Surrogate-model predictions

We ran ML-estimated HSE06 on a complex of a Ga_Al substitution and W replacing an Al atom in wurtzite AlN and found that its pair binding energy at total charge +3 is -0.11 eV.

When substitutional Fe on the Si site in the first coordination shell of a vacancy on the Si sublattice in α-quartz SiO2 is calculated with ML-predicted HSE06, the charge-neutral pair binding energy is 1.69 eV.

We ran ML-estimated HSE06 on an extra, interstitial carbon atom paired with a fluorine interstitial in diamond-cubic Ge (space group Fd-3m) and found that its binding energy in the neutral charge state is 1.43 eV.

We ran estimated HSE06 on Sr on Ga's site next to Y on Ga's site in wurtzite GaN and found that its pair binding energy for a Fermi level at the conduction band's bottom is -0.06 eV.

When Mn on B's site next to Si on N's site in bulk hexagonal BN is calculated with estimated HSE06, the binding energy with pair and constituents neutral is 2.33 eV.

We ran ML-predicted HSE06 on the As_O substitutional defect and substitutional Sn on the Al site on neighbouring sites in α-Al2O3 and found that its binding energy (attraction positive) for As_O(-1) + Sn_Al(-1) → As_O–Sn_Al(-2) is 0.39 eV.

When Zn replacing a Ge atom next to a Cr_i interstitial in quartz-type GeO2 is calculated with ML-estimated HSE06, the E_B (neutral) is 6.8 eV.

When the F_O-Mn_i complex in beta-Ga2O3 (space group C2/m) is calculated with estimated HSE06, the binding energy (positive if they attract) (F_O(+1) + Mn_i(0) → F_O–Mn_i(+1)) is 0.08 eV.

When Se on the C site beside F substituting for C in 4H-SiC is calculated with surrogate HSE06, the fixed-charge binding energy (q = +2) is 0.9 eV.

We ran estimated HSE06 on P on O's site next to Sc on Zn's site in wurtzite ZnO and found that its binding energy (attraction positive) for P_O(+1) + Sc_Zn(+1) → P_O–Sc_Zn(+2) is -0.5 eV.

We ran ML-predicted HSE06 on Al on Ga's site next to Ga on As's site in cubic GaAs and found that its binding energy of the 0 complex is 0.23 eV.

We ran ML-predicted HSE06 on the P-on-O substitution directly beside the Te-on-O substitution in bixbyite Sc2O3 and found that its reaction energy gain for P_O(+5) + Te_O(+2) → P_O–Te_O(+7) is 0.07 eV.

When a nearest-neighbor pair of the Ga vacancy and Zr in place of one In atom in InGaZnO4 (space group P2/m) (an ordered alloy) is calculated with ML-estimated HSE06, the binding energy (attraction positive) for Zr_In(+1) + v_Ga(0) + 2 h⁺ → Zr_In–v_Ga(+3) is 0.64 eV.

We ran ML-estimated HSE06 on O on Si's site next to interstitial Co in diamond cubic Si and found that its fixed-charge binding energy for O_Si(0) + Co_i(0) → O_Si–Co_i(0) is 1.6 eV.

When substitutional niobium on the hafnium sublattice next to a lithium atom at an interstitial site in monoclinic HfO2 is calculated with surrogate HSE06, the binding energy of the complex formed via Nb_Hf(0) + Li_i(+1) → Nb_Hf–Li_i(+1) is 0.18 eV.

When a complex of interstitial Fe and the Sc_W substitutional defect at nearest-neighbour separation in bulk 2H-WSe2 is calculated with estimated HSE06, the pair binding energy for a Fermi level at the valence band's top is 1.12 eV.

When B on C's site next to interstitial Cu in diamond is calculated with ML-predicted HSE06, the binding energy with the Fermi level at mid-gap is 1.64 eV.

We ran ML-estimated HSE06 on Mg on the Hf sublattice and the Mg_Zr substitutional defect side by side in Hf0.5Zr0.5O2 in hafnia's polar orthorhombic form, with Hf and Zr in alternate (001) planes and found that its complex binding energy with E_F at the host's own trapped hole's level is 0.97 eV.

We ran ML-estimated HSE06 on the Si_In-Cr_i complex in bixbyite In2O3 and found that its binding energy (positive if they attract) (between neutral defects) is 0.84 eV.

When the nearest-neighbour pair of a single Ag atom replacing Cd and a single Ag atom replacing Cd in zinc-blende CdTe is calculated with surrogate HSE06, the neutral-state association energy is 0.17 eV.

We ran ML-predicted HSE06 on a complex of a Ge atom occupying a Si site and Y on the Hf site in hafnon, HfSiO4 and found that its binding energy (positive if they attract) (Fermi level at the conduction band's bottom) is -0.46 eV.

When Re substituting for Ti adjacent to one B atom in place of a host Ti atom in rutile TiO2 is calculated with ML-HSE06, the defect-pair binding energy for B_Ti(-1) + Re_Ti(-1) → B_Ti–Re_Ti(-2) is 0.18 eV.

When a single P atom replacing Si adjacent to Na at an interstitial site in beta-Si3N4 (space group P63/m) is calculated with ML-predicted HSE06, the binding energy (positive if they attract) (P_Si(-1) + Na_i(+1) → P_Si–Na_i(0)) is 1.56 eV.

We ran ML-HSE06 on the nearest-neighbour configuration of Cl at a site normally held by O and H at an interstitial site in rock-salt MgO and found that its binding energy (positive if they attract) (between neutral defects) is 3.16 eV.

We ran ML-estimated HSE06 on a complex of the Ti-on-Ga substitution and one Hf atom in place of a host Ga atom at nearest-neighbour separation in zinc-blende GaSb and found that its pair binding energy at total charge +2 is -0.17 eV.

When F on O's site next to interstitial Ni in Si2N2O (space group Cmc21) is calculated with surrogate HSE06, the fixed-charge binding energy (q = +1) is 0.55 eV.

When the nearest-neighbour configuration of Ni at an interstitial site and the S-on-P substitution in zinc-blende InP is calculated with ML-HSE06, the E_B (neutral) is 0.04 eV.

When Se on O's site next to Sn on Y's site in cubic Y2O3 (space group Ia-3) is calculated with estimated HSE06, the binding energy of the pair in charge state +4 is -0.19 eV.

When Y at a site normally held by Mo and Hf at a site normally held by Mo side by side in bulk 2H-MoS2 is calculated with ML-HSE06, the pair binding energy (Hf_Mo(-1) + Y_Mo(-1) → Hf_Mo–Y_Mo(-2)) is -0.06 eV.

We ran ML-HSE06 on an interstitial Na atom with a single I atom replacing As as its nearest neighbour in c-BAs and found that its energy gain upon I_As(0) + Na_i(+1) → I_As–Na_i(+1) is 0.26 eV.

When phosphorus on the oxygen site paired with zinc at a lanthanum site in A-type La2O3 is calculated with ML-HSE06, the energy lowering upon pairing, P_O(-1) + Zn_La(-1) → P_O–Zn_La(-2) is 1.06 eV.

When the first-neighbour pair formed by P substituting for Te and Sr at a site normally held by Zn in zinc-blende ZnTe is calculated with surrogate HSE06, the binding energy, neutral complex from neutral partners is 0.31 eV.